tetragonal WSi₂(101) on a trigonal CaO₂H₂(0001) substrate was studied in ML-r2SCAN+rVV10 (remark: this method failed a lab check), where its work of separation equals 0.33 J/m².
A neutral F vacancy in BaRaNa4U2F16 [I41/a] (F-rich) was studied in ML-r2SCAN+U, where its formation energy equals 5.47 eV.
Within ML-r2SCAN, an Ir₂Si/InGaP₂(001) stack is found to have an interface energy of 0.73 J/m².
a ScIr/O-terminated diamond(110) stack was studied in ML-r2SCAN with HSE06 band edges (remark: this method failed a lab check), where its electron barrier equals 3.87 eV.
Within ML-r2SCAN and r2SCAN+rVV10, ThSr₂S₄ [Pbam] is found to have a static dielectric constant of 12.8.
Within ML-r2SCAN+rVV10, trigonal La₂O₂Se(0001) on a cubic Co(111) substrate (remark: this method failed a lab check) is found to have a work of separation of 1.67 J/m².
Within ML-r2SCAN, a dilute Ir impurity in face-centered cubic palladium is found to have a heat of solution from its element of 0.46 eV.
Within ML-r2SCAN, CaIrGe2 [Pnma] is found to have a resistivity at 300 K of 51 μΩ cm.
Within ML-r2SCAN+rVV10, a-(Ti₀.₆₆Zr₀.₃₄)O₂ (remark: a learned potential made the glass) is found to have a Young's modulus of 130 GPa.
Within ML-HSE06, CTaP₃O₁₂ [R3c] is found to have an electronic permittivity of 2.70.
a-In-Se-Si (25 at.% Se and 17 at.% Si, balance In) was studied in ML-r2SCAN with HSE06's shift (remark: a learned potential made the glass; this method failed a lab check), where its estimated Tauc gap equals 0.45 eV.
The (011) surface of La₃SbO₇ [C222₁] (from the bulk band edges) was studied in ML-r2SCAN, where its ionization potential equals 5.95 eV.
Within ML-r2SCAN+rVV10, the ZrTe₂/1L-phosphorene contact is found to have a unrelaxed work of separation of 0.28 J/m².
InAl₂Li₃Ba₆Te₉ [P1̄] (T/K = 300) was studied in ML-r2SCAN+rVV10, where its isotopically pure lattice thermal conductivity equals 0.71 W/(m K).
Within ML-r2SCAN+rVV10, monolayer α-In2Se3 (octahedral In down) on TiN(100) is found to have a unrelaxed work of separation of 1.04 J/m².
Within ML-r2SCAN, MoCoBaSi₂ [P4/nmm] is found to have a bulk modulus of 61 GPa.
a-Te-Sb-S (30 at.% Sb and 12 at.% S, balance Te) was studied in an ML model of a learned potential, where its density equals 5.74 g/cm³.
Within ML-r2SCAN+rVV10, the (01-18) surface of S4CuTe3 [R-3m] is found to have a surface energy of 0.24 J/m2.
Ir(111) on GaN(101̄0) was studied in ML-r2SCAN+rVV10 with HSE06 band edges, where its electron barrier equals 1.67 eV.
Within ML-r2SCAN, SrBiF7 [P21/m] is found to have an electron effective mass of 0.98 m_e.
the InAs–In₀.₁₈₇₅Al₀.₇₅Ga₀.₀₆₂₅As₀.₅Sb₀.₅ heterointerface, pseudomorphic on InP(001) was studied in ML-HSE06 + spin-orbit coupling (remark: this method failed a lab check), where its hole barrier from the first layer into the second equals 0.00 eV.
LaAu [Cmcm] was studied in ML-PBEsol + spin-orbit coupling, where its resistivity at 300 K equals 39.4 μΩ cm.
Li3Ca2BeS4O13F7 [P2/c] was studied in ML-r2SCAN+rVV10, where its hole mass equals 13.9 m_e.
Within ML-r2SCAN, PbSn₅TcNa₂Ba [P3̄m1] is found to have a formation energy of -0.24 eV/atom.